{"compound": "BaTiO3/K0.5Ag0.5NbO3 on YInO3(001)", "method": "an ML model of a dielectric-dependent hybrid with spin–orbit coupling", "remark": "this method failed a lab check", "VBO (BaTiO₃ relative to K₀.₅Ag₀.₅NbO₃) [eV]": -0.12}
{"compound": "manganese titanium oxide MnTi₂O₆", "space_group": "P1̄, no. 2", "method": "ML-r²SCAN+U", "ΔEf [eV per atom]": -2.79}